These calculated values have been blurred a little, so none is exact

* monoclinic HfO2 (space group P21/c), Si on the Hf sublattice with the Al-on-Hf substitution as its nearest neighbour: approximate HSE06 energy lowering upon pairing, Al_Hf(0) + Si_Hf(0) → Al_Hf–Si_Hf(0) 0.8 eV
* cubic Y2O3, Zr_Y substitutional defect in the first coordination shell of Zr at a site normally held by Y: approximate HSE06 binding energy associated with Zr_Y(-1) + Zr_Y(0) → Zr_Y–Zr_Y(-1) 0.17 eV
* InGaZnO4 (space group P2/m), complex of hafnium on the indium site and an indium vacancy, an ordered alloy: approximate HSE06 (remark: the host may rearrange around Hf_In–v_In(+1); Hf_In–v_In can rearrange into a lower defect; the host may rearrange around v_In(0)) reaction energy gain for Hf_In(+1) + v_In(0) → Hf_In–v_In(+1) 0.75 eV
* α-Al2O3, substitutional Mg on the Al site paired with the Zr-on-Al substitution at nearest-neighbour distance: approximate HSE06 binding energy of the 0 complex 0.6 eV
* zinc-blende SiGe, As at a Si site next to P substituting for Si, an ordered alloy: approximate HSE06 (remark: As_Si–P_Si can rearrange into a lower defect; P_Si(+1) can rearrange into a lower defect) binding energy of the pair in charge state +2 0.11 eV
* cubic In2O3, F at an interstitial site immediately neighbouring one H atom in an interstitial position: approximate HSE06 (remark: F_i can rearrange into a lower defect) neutral binding energy 2.12 eV
* ZnTe (space group F-43m), Cl_Te substitution paired with a vacancy on the tellurium site: approximate HSE06 (remark: the host may rearrange around Cl_Te–v_Te(-1); the host may rearrange around Cl_Te(-1); v_Te can rearrange into a lower defect) binding energy (positive if they attract) (Fermi level at the conduction band's bottom) 1.29 eV
* wurtzite GaN, nearest-neighbor pair of a missing Ga atom and Ca in place of one Ga atom: approximate HSE06 (remark: Ca_Ga–v_Ga(-4) may not be converged; Ca_Ga–v_Ga can rearrange into a lower defect) binding energy for Ca_Ga(-1) + v_Ga(-3) → Ca_Ga–v_Ga(-4) -0.82 eV
* β-Si3N4, Hf on the Si site paired with a vacant N site: approximate HSE06 fixed-charge binding energy for Hf_Si(0) + v_N(+1) → Hf_Si–v_N(+1) 1.58 eV
* diamond, Al_C-C_i complex: approximate HSE06 association energy for Al_C(-1) + C_i(+1) → Al_C–C_i(0) 2.63 eV
* diamond-cubic Ge (space group Fd-3m), extra Li atom between lattice sites immediately neighbouring the V_Ge defect: approximate HSE06 (remark: the atom fills the vacancy) binding energy associated with v_Ge(-3) + Li_i(+1) → v_Ge–Li_i(-2) 1 eV
* zinc-blende InP (space group F-43m), single N atom replacing P in the first coordination shell of substitutional P on the In site: approximate HSE06 fixed-charge binding energy (q = +2) 0.11 eV
* monoclinic ZrO2, nearest-neighbour configuration of the N_O substitutional defect and Ti substituting for Zr: approximate HSE06 association energy for N_O(+2) + Ti_Zr(0) → N_O–Ti_Zr(+2) 0.73 eV
* α-quartz SiO2, interstitial H atom in the first coordination shell of one O atom in an interstitial position: approximate HSE06 binding energy of the pair in charge state +1 -0.02 eV
* 4H-SiC, substitutional Mg on the Si sublattice paired with N in place of one C atom: approximate HSE06 binding energy evaluated at the valence band's top 0.85 eV
* beta-Ga2O3 (space group C2/m), Ti atom occupying a Ga site beside Be at a Ga site: approximate HSE06 binding energy for Be_Ga(-1) + Ti_Ga(0) → Be_Ga–Ti_Ga(-1) -0.03 eV
* sinoite (Si2N2O), nearest-neighbour pair of one O atom in place of a host N atom and O occupying one N site: approximate HSE06 binding energy of the pair in charge state +2 -1.01 eV
* zinc-blende GaAs, Se_As-Sn_Ga pair: approximate HSE06 binding energy for all-neutral constituents -0.59 eV
* silicon, nearest-neighbour pair of Ge at a site normally held by Si and Au occupying one Si site: approximate HSE06 association energy for Au_Si(+1) + Ge_Si(0) → Au_Si–Ge_Si(+1) 0.26 eV
* HfZrO4 (space group Pc), Sr on Hf's site next to Sr on Hf's site, an ordered alloy: approximate HSE06 (remark: the host may rearrange around Sr_Hf–Sr_Hf(+1); a lower state of Sr_Hf–Sr_Hf(+1) may be missing; the host may rearrange around Sr_Hf(+1)) binding energy for Sr_Hf(0) + Sr_Hf(+1) → Sr_Hf–Sr_Hf(+1) 0.92 eV